Estimates, from a fitted model

For each compound: ML-estimated energy of formation [eV/atom]; ML-estimated atomic volume Ω [Å³ per atom]; ML-estimated bulk modulus [GPa]; ML-estimated room-temperature thermal conductivity [W/mK]; ML-estimated Debye temperature [K]
SmRe3 intermetallic = -0.05 18.09 194 9.7 210
lithium antimonide (LiSb) = -0.44 22.5 28.8 6.8 217
MnAg1.3Zn1.7 intermetallic = -0.07 15.84 87 32.3 255
europium lead sulfide (Eu2Pb2S7) = -1.15 24.4 52 1.06 203
Na2Ge2O5 = -2.05 13.84 56 3.76 412
rubidium phosphide (Rb2P7) = -0.33 28.7 12.3 1.89 186
CaMg(RuO3)2 = -2.01 10.75 179 3.67 504
Al67W26.96Cu6.04 intermetallic = -0.18 15.13 150 18.4 447
cesium cadmium chloride (Cs4CdCl6) (No. 167) = -2.08 35.4 14.3 0.434 137
MnGeF4 = -2.52 14.46 41.7 1.29 295
Mn3V intermetallic = -0.17 12.49 126 14.1 454
Er3.5RhIn1.5 = -0.69 24.7 75 5.7 202
Sn3P4Se3S10 = -0.35 23.8 22.1 1.15 204
SrNb2 intermetallic = 0.16 23.8 76 15.4 205
I41/a Sn21Ir8 = -0.31 21.3 124 2.84 275
MgCs2Br2O = -2.12 30.8 20.4 0.55 154
La0.4Lu0.6H0.92I2 = -1.40 29.1 26.2 1.68 157
beryllium zinc oxide (Be0.07Zn0.93O) = -1.88 11.71 145 14.7 444
Pb2Sn7O16 = -1.80 12.67 157 6.7 427
P21/c W4O11 = -2.17 13.23 62 8.5 349
Cl6Cs2ErLi = -2.50 28.7 23.0 0.73 194
TeRh2O6 = -1.04 10.85 215 17.4 491
NdMn2 intermetallic (No. 227) = -0.04 19.12 64 4.10 231
ZnH8I2O4 = -0.99 14.02 17.2 1.18 210
Sr5Sb3F = -1.67 31.5 40.4 1.04 229
Yb2Al intermetallic = -0.31 28.8 36.6 3.96 183
TmHg2 intermetallic = -0.49 22.8 75 22.2 182
AgAlO6Si2 = -2.78 11.01 126 2.81 563
Ge2S3 = -0.42 23.3 19.6 3.04 222
Zr3Ge = -0.62 20.8 112 9.5 283
Pr2SiO5 = -3.64 14.37 110 2.73 411
manganese iron boride (Mn2Fe3B3) = -0.32 9.06 219 21.6 653